Surrogate-model predictions

Q: What does ML-r²SCAN+rVV10 give for Pm-3m VIr3(100) on I4/mmm TiAl3(001)?
A: The work of separation is 6.5 J m-2.